ML-r²SCAN+rVV10 predicts that amorphous Si₀.₇₃Ge₀.₁₄Al₀.₁₃O₁.₉₄ (remark: a learned potential made the glass) has a formation energy of -2.80 eV/atom.